These calculated values have been blurred a little, so none is exact

Task: estimate the approximate DFT-HSE06 result for Mg on In's site next to Zr on In's site in bixbyite In2O3 (Ia-3).
Answer: complex binding energy for n-type limit, EF = Ec (> 0 is attractive) 0.72 eV

Task: estimate the approximate DFT-HSE06 result for Mn on Ga's site next to Si on Ga's site in wurtzite GaN (P63mc).
Answer: complex binding energy for (Mn_Ga-Si_Ga)^0 formed from Mn_Ga^- + Si_Ga^+ (> 0 is attractive) 0.86 eV